Within ML-r2SCAN+rVV10, Fm-3m Au(111) on Pbam Ca2SnO4(010) (remark: this method failed a lab check) is found to have an interface separation energy of 1.11 J m-2. Within ML-r2SCAN and r2SCAN+rVV10, Ce2ZrO6 (space group #164) is found to have a high-frequency dielectric constant of 6.39. Within ML-r²SCAN, Sc4Ag5 (space group #12) is found to have a plasma energy ħω_p (r2SCAN) of 2.94 eV. Cd5TeS4 (space group R3m) was studied in ML-r2SCAN+rVV10, where its ΔEf equals -0.71 eV atom⁻¹. CoCuZnGa (space group #99) was studied in ML-r²SCAN, where its ΔEf equals -0.09 eV atom⁻¹. Within ML-r2SCAN+rVV10 with HSE06 band edges, V(110) on LaPO4(010) (monazite structure) is found to have an n-type Schottky barrier of 2.82 eV. Si0.91Y0.07Al0.02O1.955 glass was studied in an ML model of a learned potential, where its dens. equals 2.36 g/cc. A Co dopant on an Al site (Co_{Al}) in GaAl2N3 (space group #9) was studied in ML-HSE (remark: further charges may be stable), where its (+/0) charge transition level above the VBM equals 0.51 eV. Within ML-r2SCAN+rVV10, the neutral Te vacancy (V_{Te}) in La5Si2Te2 (space group #64) (Te-rich conditions) is found to have an energy of formation of 4.49 eV. Au3Zn (space group R-3) was studied in ML-r²SCAN, where its bulk modulus equals 141 GPa. Within ML-r²SCAN, Zr3Ir3ZnAl2 (space group #38) is found to have a bulk modulus of 177 GPa. Ni29Ir2O32 (space group #8) was studied in ML-HSE, where its estimated electronic band gap equals 2.80 eV. CuIn2O4 (space group Cmc21) was studied in ML-HSE, where its estimated electronic band gap equals 2.53 eV. Within ML-r2SCAN+rVV10, the (100) surface of Ho3CGa (space group Pnma) is found to have an E_vac − EF of 2.56 eV. ZnAl2Te4(001) (I-4) on top of ZrO2(100) (P42/nmc), fit 2 was studied in ML-r2SCAN+rVV10 with HSE06 band edges, where its valence band offset Ev(film) − Ev(substrate) equals 3.46 eV. BiCd3Zn8Se12 (space group #1) was studied in ML-r²SCAN, where its ε_elec from r2SCAN equals 7.22. Within ML-r²SCAN, Ag2Pd7Rh7 (space group #129) is found to have a room-temperature resistivity of 16.5 micro-ohm cm. Within ML-r2SCAN+rVV10, non-crystalline Ag0.53In0.31Sb0.16 (remark: a learned potential made the glass) is found to have an E of 47.9 GPa. Within ML-r2SCAN+rVV10, SiScOxNy glass (Si:Sc = 91:9, O:N = 62:38) (remark: a learned potential made the glass) is found to have an E of 132 GPa. an a-Si3N4/4H-SiC gate stack was studied in ML-r2SCAN with hybrid band edges (remark: a learned potential made the glass; this method failed a lab check), where its electron injection barrier equals 1.37 eV. a Sc3RuC4/InGaAs2(001) stack was studied in ML-r²SCAN, where its interfacial energy per unit area (γ_int) equals -0.36 J m-2. Within ML-r²SCAN, the a-SiO2–TiTa interface (remark: a learned potential made the glass; this method failed a lab check) is found to have a metal gate effective work function of 3.86 eV. the junction between ZnO and In0.375Al0.5Ga0.125N on a (0001) GaN substrate was studied in ML-HSE06 with spin–orbit coupling (remark: this method failed a lab check), where its conduction band offset Ec(second layer) − Ec(first layer) equals -0.13 eV. Within ML-r2SCAN+rVV10 with HSE06 band edges, Fd-3m LuIr2(111) on Fm-3m HfO2(111) (remark: this method failed a lab check) is found to have an n-type Schottky barrier of 1.56 eV.